# Output of a DFT surrogate for real and hypothetical materials

formula	space group	case	method	κL [W m⁻¹ K⁻¹]
monoclinic Mg4SbF5	C2/m, #12	at 300 K	ML-r²SCAN	1.82
Li3Hg2In3Se8	Pm	at 300 K	ML-r²SCAN+rVV10	0.95
orthorhombic Sr4N2S	Cmcm, #63	at 300 K	ML-r²SCAN	1.88
monoclinic BaLi2Mg3Re2O12	C2/c, #15	at 300 K	ML-r²SCAN	2.84
triclinic Ho2Si3O9	P1, #1	at 300 K	ML-r²SCAN	3.14
tetragonal Ca2SnSiAs4	I-4, #82	at 300 K	ML-r²SCAN	0.90
tetragonal RbReO4	I4_1/a, #88	at 300 K	ML-r²SCAN	0.74
trigonal Rb3ScBr6	P-31c, #163	at 300 K	ML-r²SCAN+rVV10	0.37
monoclinic Ra3CuPtO6	C2/c, #15	at 300 K	ML-r²SCAN	3.8
orthorhombic BaAuSF	Cmme, #67	at 300 K	ML-r²SCAN	2.36
SrCu2F7	C2/c	at 300 K	ML-r²SCAN	1.83
tetragonal ordered Mg0.5Hg0.5S	P-4m2, #115	at 300 K	ML-r²SCAN	2.42
AgCd2DyTe4	I-42m	at 300 K	ML-r²SCAN+rVV10	0.97
trigonal Li14P2O3N6	P-3, #147	at 300 K	ML-r²SCAN	7.1
monoclinic BaGeTeS2O4	C2/c, #15	at 300 K	ML-r²SCAN	1.00
tetragonal CaMnSe2	P-4m2, #115	at 300 K	ML-r²SCAN+rVV10	4.0